Properties predicted by machine learning for materials that may not exist (not calculations):

PdBa(BO₃)₂ (C2/c) by ML-hybrid DFT (HSE06) → estimated band gap 2.50 eV
ZrTb₄Nb₄ (I4/mmm), (101) surface plane by ML-r2SCAN+rVV10 → work function 3.20 eV
Mo₃TiC₄ (R3̄m) by ML-DFT (r2SCAN) → bulk modulus 341 GPa
film of GdScO₃(110) on Cd₂GeAs₄(001) by ML-r2SCAN+rVV10 (remark: this method failed a lab check) → work of separation 0.81 J/m²
PtNi₈Zn₁₀Ga₂Ge₃ (Cm) by ML-r2SCAN+rVV10 → energy of formation -0.25 eV per atom
CuPbO₂ (Pnnm) by ML-DFT (r2SCAN) (remark: without LO-TO splitting) → top optical phonon 592 cm⁻¹
melt-quenched amorphous W₉Se₉₁ (at.%) by ML-DFT (r2SCAN) (remark: a learned potential made the glass) → static dielectric constant 9.1
VWNi₆ (P4/mmm), (111) surface plane by ML-DFT (r2SCAN) → surface energy 2.56 J/m²
In₀.₂₅Al₀.₄₃₇₅Ga₀.₃₁₂₅As₀.₅P₀.₅/AlₓGa₁₋ₓAs (x = 0.8125) heterostructure on a (001) GaAs substrate by ML-HSE06+SOC (remark: this method failed a lab check) → electron barrier from the first layer into the second -0.04 eV
Rh2HfTl (I4/mmm), (112) surface by ML-RPBE → adsorption energy of N by RPBE 0.04 eV
O2SiAs3 (Pmmn) by ML-r2SCAN+rVV10 → mean electron mass 0.45 electron masses
SiSe₂(100)/ThOSe(001) heterojunction by ML-r2SCAN+rVV10 with HSE06 band edges → valence offset (film less substrate) -0.28 eV
monolayer SnO on Sb(0001) by ML-r2SCAN+rVV10 → unrelaxed work of separation 0.24 J/m²
1L-WSSe (S side down) supported on Ir(111) by ML-r2SCAN+rVV10 with HSE06 band edges (remark: this method failed a lab check) → electron barrier 0.75 eV
Ti₃₅Bi₃Sb₂₁S₁₁ (P6₃/mcm) by ML-DFT (r2SCAN) (remark: without LO-TO splitting) → top optical phonon 398 cm⁻¹
crystalline Pt₃Ir/amorphous HfO₂ gate stack, with 4.5 O/nm² at the interface by ML-DFT (r2SCAN) (remark: a learned potential made the glass; this method failed a lab check) → effective work function 6.06 eV
indium(III) phosphide (InP) (F4̄3m), P self-interstitial (Pᵢ) by ML-hybrid DFT (HSE06) (remark: further charges may be stable) → transition level above valence band (0/-1) 1.22 eV
Mo (Im-3m), dilute P solute by ML-DFT (r2SCAN) → heat of solution from its element -0.04 eV
LaPdOsSi₂ (I4̄m2) by ML-DFT (PBEsol) → shear modulus 81 GPa
In₀.₃₁₂₅Al₀.₆₈₇₅As₀.₀₆₂₅P₀.₉₃₇₅/Al₀.₈₁₂₅Ga₀.₁₈₇₅As₀.₇₅Sb₀.₂₅ heterostructure on a (110) GaAs substrate by ML-HSE06+SOC (remark: this method failed a lab check) → electron barrier from the first layer into the second 0.00 eV
La2Ta3ZnNiS12 (P-3m1), (10-12) surface by ML-r2SCAN+rVV10 → surface energy 0.47 J/m²
1L-GeSe supported on Cu(100) by ML-r2SCAN+rVV10 with HSE06 band edges (remark: this method failed a lab check) → electron barrier 0.81 eV
Tl₃Mn₂F₇ (I4/mmm) by ML-r2SCAN+U → bulk modulus 55 GPa
VNi₂ (Immm), (011) surface plane by ML-DFT (r2SCAN) → work function 4.87 eV
Cu2HgSiS4 (Pmn21), N on S's site by ML-DD-RSH-CAM (remark: further charges may be stable) → transition level above valence band (0/-1) 1.28 eV
melt-quenched amorphous (Sc₂O₃)₀.₃₅₄(HfO₂)₀.₄₆₂(Al₂O₃)₀.₁₈₅ by ML-r2SCAN+rVV10 (remark: a learned potential made the glass) → density 5.68 g/cm³
melt-quenched amorphous (SiO₂)₀.₇₈(Ga₂O₃)₀.₂₂ by ML-DFT (r2SCAN) (remark: a learned potential made the glass) → static dielectric constant 5.52
Li₂Zn₃F₈ (C2/m) by ML-r2SCAN+U → energy of formation -2.77 eV per atom
1L-PtTe₂ supported on RhTe₂ by ML-r2SCAN+rVV10 with HSE06 band edges (remark: this method failed a lab check) → electron barrier 0.74 eV
NaPbBiSe3 (Imm2) by ML-HSE06+SOC → mean electron mass 0.183 electron masses
Mg₅Zn₂O₇ (C2/m) by ML-DFT (r2SCAN) → static permittivity 12.9
melt-quenched amorphous (SiO₂)₀.₄₇₆(TiO₂)₀.₄₆₆(Al₂O₃)₀.₀₅₈ by ML-DFT (r2SCAN) (remark: a learned potential made the glass) → estimated gap with tail states 3.09 eV